Estimated by a model fitted to DFT

Compound & Symmetry & System & Theory & Remark & Transition level above valence band (+4/+3) [eV] \\
\hline
InGaZnO4 & P2/m & complex of the Na_Zn substitutional defect and a single Se atom replacing O at nearest-neighbour separation, an ordered alloy & estimated HSE06 & shallow levels aren't counted & 0.16 \\